Estimated by a model fitted to DFT

Calculations on Fm$\bar{3}$m Rb$_2$Se(110) grown on Pm$\bar{3}$m BaZrO$_3$(110) with surrogate r²SCAN+rVV10 yield a separation work of 0.81 J m-2.

Calculations on P-43m Cu3TaSe4(100) on Fd-3m Ge(100) with surrogate r²SCAN+rVV10 yield a separation work of 0.7 J m-2.

With surrogate r²SCAN+rVV10, we obtain for Fm$\bar{3}$m PbS(110) grown on Fm$\bar{3}$m CaS(100) a separation work of 0.55 J m-2.

Calculations on P6/mmm NbB$_2$(0001) grown on Pm$\bar{3}$n V$_3$Si(110) with surrogate r²SCAN+rVV10 yield a separation work of 5.89 J m-2.

With surrogate r²SCAN+rVV10, we obtain for P6$_3$/mmc C(0001) grown on C2/m BaBiO$_3$(10$\bar{1}$) (remark: this method failed a lab check: work of separation) a separation work of 0.35 J m-2.

Calculations on Pnma BaI$_2$(100) grown on Immm Na$_2$PtO$_2$(011) with surrogate r²SCAN+rVV10 yield a separation work of 0.35 J m-2.

With surrogate r²SCAN+rVV10, we obtain for Pm$\bar{3}$m TbZn(110) grown on I4/mcm Ir$_3$Si(001) a separation work of 4.46 J m-2.

With surrogate r²SCAN+rVV10, we obtain for Li$_2$CO$_3$(001) covered by Rh(001) (remark: this method failed a lab check: a work of adhesion's change between two substrates) an ideal work of separation (W$_{sep}$) of 0.69 J m-2.

Calculations on Pnma Ni$_2$Si(001) grown on P2$_1$/m HfSe$_3$(10$\bar{1}$) with surrogate r²SCAN+rVV10 (remark: this method failed a lab check: work of separation) yield a separation work of 1.81 J m-2.

Calculations on P6$_3$/mmc Ti$_3$Al(0001) grown on P6$_3$/mmc CuS(0001) with surrogate r²SCAN+rVV10 yield a separation work of 4.21 J m-2.

Calculations on P$\bar{3}$m1 Ag$_2$F(01$\bar{1}$1) grown on P4mm PbTiO$_3$(100) with surrogate r²SCAN+rVV10 (remark: this method failed a lab check: work of separation) yield a separation work of 1.23 J m-2.

Calculations on Pm$\bar{3}$n W(110) grown on P6/mmm LaZn$_5$(11$\bar{2}$1) with surrogate r²SCAN+rVV10 yield a separation work of 3.37 J m-2.

With surrogate r²SCAN+rVV10, we obtain for Cmcm NiB(111) grown on Pnnm CuSe$_2$(001) a separation work of 1.54 J m-2.

Calculations on P6$_3$/mmc PdTe(10$\bar{1}$0) grown on Fm$\bar{3}$m TbN(100) with surrogate r²SCAN+rVV10 (remark: this method failed a lab check: work of separation) yield a separation work of 0.86 J m-2.

Calculations on LaOCl(001) covered by W(110) with surrogate r²SCAN+rVV10 (remark: this method failed a lab check: a work of adhesion's change between two substrates) yield an ideal work of separation (W$_{sep}$) of 0.65 J m-2.

Calculations on Pbcn W$_2$C(101) grown on P4$_2$/nmc ZrO$_2$(101) with surrogate r²SCAN+rVV10 (remark: this method failed a lab check: work of separation) yield a separation work of 2.16 J m-2.